We used a machine-learned model to estimate what the named method would give for every value below; these are not calculations or measurements. Some random noise has been added.

With exchange and correlation described by estimated DFT-HSE06, the binding energy of the complex (neutral pair from neutral constituents, > 0 is attractive) for H on Ge's site next to interstitial Hf in zinc-blende SiGe (F-43m, an ordered alloy) is 3.2 eV.
Method: estimated DFT-HSE06; property: trap binding energy (last interstitial only, all species neutral, positive if trapped); structure: the defect in diamond cubic Si (Fd-3m) made by adding the Sc_i defect to a vacancy whose nearest neighbours include one Ge; value: about 3.4 eV.
When Sn on Si's site next to interstitial B in zinc-blende SiGe (F-43m, an ordered alloy) is treated with estimated DFT-HSE06, the binding energy (positive if they attract) (between neutral defects) is about 0.5 eV.
Within estimated DFT-HSE06, the cluster binding energy (isolated neutral vacancy and dopants minus the neutral cluster) for a dopant-vacancy complex of composition Si2B2V in Ge comes to -0.44 eV.
The estimated DFT-HSE06 functional places the pairing energy (positive = bound) for neutral defects for a Cr_Ge-Sr_Ge pair in α-Ge at about 1.8 eV.
Turning to the C_i–Sr_Si center in zinc-blende SiGe (alloy in an ordered configuration), the estimated DFT-HSE06 Eb (neutral defects, positive if bound) amounts to 1.6 eV.
Note on the Au–Cl complex (AuSi–ClSi) in diamond cubic silicon (Fd-3m): binding energy (positive if they attract) (between neutral defects) with estimated DFT-HSE06 is 2.4 eV.
The estimated DFT-HSE06 value of the sequential binding energy (energy with which the preformed neutral cluster holds one further neutral interstitial) for the defect in diamond-cubic Ge (Fd-3m) made by adding one Cl atom in an interstitial position to the vacancy-centred SV cluster is 3.1 eV.
What does estimated DFT-HSE06 give for the incremental binding energy (separate cluster and interstitial minus the combined complex, all neutral) of diamond-cubic germanium (Fd-3m, cubic) containing the Fe interstitial attached to a dopant-vacancy complex of composition Sn3V? about 1.9 eV.
Checked the estimated DFT-HSE06 incremental binding energy (separate cluster and interstitial minus the combined complex, all neutral) for a single Li interstitial trapped by a cluster of one Mg substituted next to a vacancy in diamond cubic Si and got 1.6 eV.
Using estimated DFT-HSE06, we find that the incremental binding energy (separate cluster and interstitial minus the combined complex, all neutral) for vanadium at an interstitial site bound to a cluster of four Ga substituted next to a vacancy in Si is 2.0 eV.
Turning to the carbon–ruthenium complex (C$_\text{Si}$–Ru$_\text{i}$) in Si-I, the estimated DFT-HSE06 complex binding energy for neutral defects (energy released on pairing) amounts to 0.57 eV.
When the (Ni_i–W_i) defect complex in diamond cubic Si is treated with estimated DFT-HSE06, the Eb for neutral defects (isolated defects minus complex) is 0.7 eV.
